Surrogate-model predictions (not calculations):

amorphous Ge14Se65Te21 / ML-r2SCAN+D3 (remark: a learned potential made the glass) / predicted bandgap without tail states: 1.39 eV
a-Ga0.09Si0.39Se0.07S0.45 / ML-DFT-HSE06 (remark: a learned potential made the glass) / predicted bandgap without tail states: 2.69 eV
a-Ge0.39Si0.13Te0.42Se0.06 / ML-r2SCAN+D3 (remark: a learned potential made the glass) / predicted bandgap without tail states: 1.10 eV
a-Ge0.52Ta0.48O2.24 / ML-DFT-HSE06 (remark: a learned potential made the glass) / predicted band gap including tail states: 4.83 eV
amorphous Sb14Si8Te61Se17 / ML-DFT-HSE06 (remark: a learned potential made the glass) / predicted bandgap without tail states: 1.37 eV
a-Ga0.09Si0.22Te0.69 / ML-DFT-HSE06 (remark: a learned potential made the glass) / predicted bandgap without tail states: 1.63 eV
a-As0.66Te0.34 / ML-DFT-HSE06 (remark: a learned potential made the glass) / predicted bandgap without tail states: 1.41 eV
a-Ga0.42Te0.25Se0.33 / ML-DFT-HSE06 (remark: a learned potential made the glass) / predicted bandgap without tail states: 2.11 eV
amorphous lanthanum silicon yttrium oxynitride (Si/(La+Si+Y) = 0.42, Y/(La+Si+Y) = 0.07, N/(N+O) = 0.27) / ML-DFT-HSE06 (remark: a learned potential made the glass) / predicted band gap including tail states: 4.14 eV
a-Si0.81Al0.19O1.91 / ML-DFT-r2SCAN (remark: a learned potential made the glass) / predicted band gap including tail states: 5.01 eV
a-Si0.47Al0.21Ti0.18Y0.14O1.82 / ML-DFT-r2SCAN (remark: a learned potential made the glass) / predicted band gap including tail states: 3.31 eV
amorphous magnesium silicon yttrium oxynitride (Si/(Mg+Si+Y) = 0.41, Y/(Mg+Si+Y) = 0.13, N/(N+O) = 0.2) / ML-DFT-HSE06 (remark: a learned potential made the glass) / predicted band gap including tail states: 4.34 eV